Task: estimate the ML-HSE06 result for RbHB2P2O9 (P21/c, No. 14).
Answer: estimated E_gap 7.89 eV

Task: estimate the ML-r2SCAN with HSE06 band edges result for an aluminum-on-zirconium substitution (Al_Zr) in Pb2ZrTiO6 (P4mm, No. 99) (remark: further charges may be stable).
Answer: (0/-) acceptor level above the valence band 0.26 eV

Q: What does ML-r2SCAN+U give for PbV2O6 (Pbcn)?
A: The bulk modulus is 94 GPa.

Task: estimate the ML-r2SCAN result for amorphous SiO2/HfO2 with an oxide layer of 50% Sm and 50% V (remark: a learned potential made the glass; this method failed a lab check; the HfO2 is largely crystalline).
Answer: ΔVT -0.288 V

Q: What does ML-HSE06 give for a-Si54Sb46 (remark: a learned potential made the glass)?
A: The estimated bandgap energy with band tails omitted is 1.53 eV.

Task: estimate the ML-HSE06 result for Mg2YCl6 (P-1, No. 2).
Answer: estimated E_gap 1.48 eV

Task: estimate the ML-r2SCAN+rVV10 result for monolayer MoSSe (S side down) on AuAl2(111).
Answer: unrelaxed W_sep 0.76 J m⁻²

Task: estimate the ML-PBEsol result for Ru5Ge (P-3m1, No. 164).
Answer: electrical resistivity at 300 K 24.8 μΩ-cm

Q: What does ML-r2SCAN+rVV10 give for Li2HfSe2O (Immm, No. 71)?
A: The formation energy from the elements is -2.00 eV atom⁻¹.

Q: What does ML-HSE06 give for Li2ZnSiTe4 (I-4, No. 82) (remark: without LO-TO splitting)?
A: The highest optical phonon frequency at Γ is 385 cm^-1.

Q: What does ML-RPBE give for an AgSbSe2(10-14) slab (R-3m, No. 166)?
A: The E_ads(H) from RPBE is 0.68 eV.

Q: What does ML-HSE06 give for a molybdenum-on-nitrogen substitution (Mo_N) in Al11O15N (P1, No. 1) (remark: further charges may be stable)?
A: The (+/0) donor level above the valence band is 4.02 eV.

Q: What does ML-r2SCAN+rVV10 give for a-(SiO2)0.703(B2O3)0.17(HfO2)0.085(Al2O3)0.042 (remark: a learned potential made the glass)?
A: The mass per unit volume is 2.57 g/cm³.

Task: estimate the ML-r2SCAN with HSE06 band edges result for a nitrogen-on-oxygen substitution (N_O) in Mg2Ga2O5 (P-1, No. 2) (remark: further charges may be stable).
Answer: (+/0) donor level above the valence band 1.07 eV

Q: What does ML-HSE06+SOC give for Zn0.0625Cd0.9375S0.0625Te0.9375/ZnTe on Hg0.5625Cd0.4375Te(001) (remark: this method failed a lab check)?
A: The ΔEv (Zn0.0625Cd0.9375S0.0625Te0.9375 relative to ZnTe) is -0.23 eV.

Q: What does ML-HSE06+SOC give for the interface of MgS1−xTex (x = 0.6875) with InP, pseudomorphic on GaSb(110) (remark: this method failed a lab check)?
A: The ΔEv (MgS0.3125Te0.6875 relative to InP) is -0.56 eV.